Surrogate-model predictions:

| Crystal | Theory | Remark | Separation energy per unit area [J m⁻²] |
|---|---|---|---|
| 2L-Nb3RhAs8 | ML-r2SCAN+rVV10 | this method failed a lab check | 0.43 |
| 2L-HfSe3 | ML-r2SCAN+rVV10 | this method failed a lab check | 0.34 |
| 2L-TaFe2Te3 | ML-r2SCAN+rVV10 | this method failed a lab check | 0.34 |
| 2L-LiAsH2O2 | ML-r2SCAN+rVV10 | this method failed a lab check | 0.19 |
| 2L-CuSe2Cl | ML-r2SCAN+rVV10 | this method failed a lab check | 0.28 |
| bilayer GeP2 | ML-r2SCAN+rVV10 | this method failed a lab check | 0.30 |
| 2L-Mn2SbTe2 | ML-r2SCAN+rVV10 | this method failed a lab check | 0.44 |
| bilayer PbBi2Se4 | ML-r2SCAN+rVV10 | this method failed a lab check | 0.29 |
| bilayer TaWSe5 | ML-r2SCAN+rVV10 | this method failed a lab check | 0.36 |
| bilayer CaHI | ML-r2SCAN+rVV10 | this method failed a lab check | 0.23 |
| 2L-AlSbO3 | ML-r2SCAN+rVV10 | this method failed a lab check | 0.38 |
| 2L-Ti2PSe2 | ML-r2SCAN+rVV10 | this method failed a lab check | 0.37 |